Neither calculated nor measured, every value below is a machine-learned model's estimate of what the named method would find. Some random noise has been added.

In the case of the FeGe (FeSi type)/Ge(110) interface with a single Mg atom replacing Ge (remark: an idealized interface), the solute segregation energy (energy with the dopant at its preferred interface site less that with it in the semiconductor) from ML-estimated r2SCAN is about -1.74 eV.
In ML-estimated r2SCAN, the dopant segregation energy associated with Ir2Si on Ge(111) with interstitial Ta at the interface (remark: an idealized interface) is -3.3 eV.
We consider an extra vanadium atom between lattice sites at the interface of SiGe(110) with an overlayer of W (remark: an idealized interface), for which the ML-estimated r2SCAN segregation energy (energy change on moving the dopant from inside the semiconductor to its most stable interface site) is -2.7 eV.
For a substitutional Zn atom at the plane of contact between Mo and Si(111) (remark: an idealized interface), ML-estimated r2SCAN gives the best-site segregation energy as about -1.5 eV.
For interstitial O at the interface of Ge(001) with an overlayer of Gd3Si5 (AlB2 type with ordered vacancies) (remark: an idealized interface), ML-estimated r2SCAN gives the interfacial segregation energy (energy at the preferred interface site, taking the semiconductor interior as zero) as -2.87 eV.
Note on interstitial Ag placed at the Hf5Si3-on-SiGe(110) interface (remark: an idealized interface): minimum segregation energy (interface minus semiconductor interior, at the most favourable site) with ML-estimated r2SCAN is about -1.4 eV.
If you need the interfacial dopant segregation energy for an interstitial Co atom at the plane of contact between Nb and SiGe(001) (remark: an idealized interface), ML-estimated r2SCAN gives about -2.92 eV.
Evaluating the best-site segregation energy (interface minus semiconductor interior) for the amorphous La2O3/Si(001) interface with S at a site normally held by Si (remark: an idealized interface; a learned potential made the glass) with ML-estimated r2SCAN gives about -0.6 eV.
Result for C substituting for Si in the interfacial region of Mo (bcc)/Si(001) (remark: an idealized interface), ML-estimated r2SCAN level, segregation energy (negative when the best interface site is more stable than a site inside the semiconductor): -0.7 eV.
The ML-estimated r2SCAN number for the energy of segregation (dopant at the optimal interface site minus dopant in the semiconductor) of an interstitial C atom at the interface of Si(111) with an overlayer of Hf3Si2 (U3Si2 type) (remark: an idealized interface) is -2.6 eV.
The minimum segregation energy (interface minus semiconductor interior, at the most favourable site) for Be on a host lattice site at the interface of Si(001) with an overlayer of Cr3Si (A15) (remark: an idealized interface), according to ML-estimated r2SCAN, is -2.85 eV.
Q: What is the ML-estimated r2SCAN segregation energy (dopant energy at the best interface site minus that inside the semiconductor) for the HfGe/Si(111) heterointerface hosting an extra Co atom between lattice sites (remark: an idealized interface)? A: -2.7 eV.
The predicted segregation energy (minimum dopant energy over interface sites minus its energy within the semiconductor) for YGa on Si(111) with one Se atom in place of a host Si atom at the interface (remark: an idealized interface), using ML-estimated r2SCAN, is about -4.5 eV.
[ML-estimated r2SCAN] The energy of segregation (dopant at the optimal interface site minus dopant in the semiconductor) for the F interstitial at the Ge(110) face beneath a layer of VSi2 (CrSi2 type) (remark: an idealized interface) is -0.8 eV.
At the ML-estimated r2SCAN level, the dopant segregation energy for B substituting for Si sitting between the Ti2Pd3 film and the Si(001) surface (remark: an idealized interface) is about -0.5 eV.
Result for one Pt atom in an interstitial position located at the SiGe(001)/amorphous SrO boundary (remark: an idealized interface; a learned potential made the glass), ML-estimated r2SCAN level, solute segregation energy (energy with the dopant at its preferred interface site less that with it in the semiconductor): -1.7 eV.
For reference, the ML-estimated r2SCAN interface segregation energy (lowest-energy interface site minus semiconductor bulk site) for the B_Si substitutional defect sitting between the IrGa film and the SiGe(110) surface (remark: an idealized interface) is about 0.0 eV.
Q: What is the ML-estimated r2SCAN segregation energy (negative when the best interface site is more stable than a site inside the semiconductor) for a single F interstitial sitting between the Pd film and the Ge(001) surface (remark: an idealized interface)? A: -1.2 eV.
